Predictions of a model fitted to DFT for real and hypothetical materials (not calculations)

amorphous Zr64B27N9 by ML-r²SCAN (remark: a learned potential made the glass) -> E_form -0.49 eV/atom